| Crystal | Functional | Remark | Valence band lineup (film measured from the substrate) [eV] |
|---|---|---|---|
| Fm-3m Cs2TeCl6(111) on I41/amd ThSiO4(100) | ML-r2SCAN+rVV10 with HSE06 band edges | - | 0.6 |
| Pbca PdS2(001) on Fm-3m K2O(111) | ML-r2SCAN+rVV10 with HSE06 band edges | - | 0.0 |
| I4/mmm Ba2ZrO4(001) on Pnma Mg2SiO4(010) | ML-r2SCAN+rVV10 with HSE06 band edges | - | 1.4 |
| BaCu2O2(112) covered by KCuO2(110), fit 2 | ML-r2SCAN+rVV10 with HSE06 band edges | - | -1.6 |
| Sr3Sn2O7(100) covered by ZnO(11-20) | ML-r2SCAN+rVV10 with HSE06 band edges | - | 0.9 |
| AlInP2(100) [zincblende (110)] covered by NdOCl(001) | ML-r2SCAN+rVV10 with HSE06 band edges | 4f levels left out | -2.5 |
| P63mc CdSe(10-10) on Ibam SiS2(010) | ML-r2SCAN+rVV10 with HSE06 band edges | - | 0.9 |
| GeSe(001) covered by MgSe2(100) | ML-r2SCAN+rVV10 with HSE06 band edges | - | -0.8 |
| rhombohedral MoS2(0001) covered by NdS2(100) | ML-r2SCAN+rVV10 with HSE06 band edges | 4f levels left out | -0.4 |
| SrO(100) covered by tetragonal BaTiO3(110) | ML-r2SCAN+rVV10 with HSE06 band edges | - | -1.1 |
| P21/c La2SiO5(010) on R-3m RbTmO2(0001), fit 2 | ML-r2SCAN+rVV10 with HSE06 band edges | 4f levels left out | -4.0 |
| tetragonal BaTiO3(110) covered by Na3As(0001) | ML-r2SCAN+rVV10 with HSE06 band edges | - | 3.0 |